Machine-learning estimates, not calculations

ML-estimated HSE06 predicts that $\mathrm{N_{O}}$-$\mathrm{O_{i}}$ in alpha-quartz silicon(IV) oxide has a binding energy (positive if they attract) (N_O(+1) + O_i(0) → N_O–O_i(+1)) of 2.53 eV.

surrogate HSE06 predicts that $\mathrm{Be_{Si}}$-$\mathrm{P_{Si}}$ in 3C-carborundum (F$\bar{4}$3m, cubic) has a binding energy (positive if they attract) (Fermi level at mid-gap) of 0.86 eV.

estimated HSE06 gives $\mathrm{Ag_{C}}$-$\mathrm{V_{C}}$ in cubic diamond (carbon) a binding energy (positive if they attract) (Ag_C(-1) + v_C(0) → Ag_C–v_C(-1)) of 9.58 eV.

ML-estimated HSE06 gives $\mathrm{Sc_{Al}}$-$\mathrm{Cl_{i}}$ in θ-aluminum(III) oxide (C2/m, monoclinic) a binding energy (positive if they attract) (Sc_Al(0) + Cl_i(+1) → Sc_Al–Cl_i(+1)) of 0.37 eV.

estimated HSE06 predicts that La on Sn's site next to a vacancy of Sn in rutile SnO2 (P42/mnm) has a binding energy (positive if they attract) (La_Sn(-1) + v_Sn(0) → La_Sn–v_Sn(-1)) of 1.78 eV.

ML-predicted HSE06 gives $\mathrm{Al_{La}}$-$\mathrm{W_{La}}$ in hexagonal lanthanum sesquioxide a binding energy (positive if they attract) (Al_La(0) + W_La(0) → Al_La–W_La(0)) of 0.29 eV.

ML-predicted HSE06 predicts that $\mathrm{Re_{Hf}}$-$\mathrm{Si_{Hf}}$ in HfZrO$_{4}$ (hafnium zirconate) (Pc, monoclinic) (ordered alloy structure) has a binding energy (positive if they attract) (Re_Hf(-2) + Si_Hf(-2) → Re_Hf–Si_Hf(-4)) of -0.22 eV.

ML-predicted HSE06 predicts that Hf on In's site next to a vacancy of O in bixbyite In2O3 (Ia-3) has a binding energy (positive if they attract) (Fermi level at the conduction band's bottom) of -0.56 eV.